Estimated by a model fitted to DFT

| Crystal | Symmetry | System | Method | Remark | Result |
|---|---|---|---|---|---|
| polar orthorhombic HfO2 | - | interstitial Ru diffusion, net charge +4 | ML-estimated r²SCAN | - | migration barrier 3.21 eV |
| β-Ga2O3 | - | interstitial W diffusion, net charge +4 | estimated HSE06 | - | migration barrier 1.57 eV |
| c-In2O3 | - | P substitutional on In neighboring interstitial Na (P_In–Na_i) | ML-estimated HSE06 | - | Eb for Fermi level at the host's own trapped hole's level (positive if bound) -2.35 eV |
| alpha-Al2O3 | - | Be substitutional on Al neighboring a Sn substitutional on Al (Be_Al–Sn_Al) | estimated HSE06 | shallow levels aren't counted | E_CBM - E(0/-2) 1.85 eV |
| 2H-AlN | - | Li substitutional on Al neighboring a Te substitutional on N (Li_Al–Te_N) | estimated HSE06 | - | Eb for (Li_Al-Te_N)^••• from Li_Al^• + Te_N^•• (positive if bound) 4.63 eV |
| 4H-SiC | - | Mg substitutional on Si neighboring a Te substitutional on Si (Mg_Si–Te_Si) | ML-predicted HSE06 | - | Eb for (Mg_Si-Te_Si)′′ from Mg_Si′′ + Te_Si^× (positive if bound) 0.43 eV |
| alpha-quartz SiO2 | P3221 | Al on Si's site next to As on O's site | surrogate HSE06 | shallow levels aren't counted | E(+1/0) - E_VBM 2.65 eV |
| m-ZrO2 | - | Si substitutional on Zr neighboring interstitial C (Si_Zr–C_i) | ML-predicted HSE06 | - | Eb for (Si_Zr-C_i)′′ from Si_Zr^× + C_i′′ (positive if bound) 1.63 eV |
| diamond cubic Si | Fd-3m | interstitial Cr neighboring interstitial Cr (Cr_i–Cr_i) | surrogate HSE06 | - | Eb for neutral defects (positive if bound) 0.98 eV |
| wurtzite GaN | P63mc | Re on Ga's site next to S on N's site | ML-predicted HSE06 | shallow levels aren't counted | E(+1/0) - E_VBM 2.33 eV |
| diamond-cubic Ge | - | interstitial Mn diffusion, net charge 0 | ML-predicted r²SCAN | - | migration barrier 0.31 eV |
| monoclinic ZrHfO4 | Pc | Zn substitutional on Zr neighboring interstitial Cu (Zn_Zr–Cu_i), ordered alloy phase | estimated HSE06 | shallow levels aren't counted | E(+2/+1) - E_VBM 0.57 eV |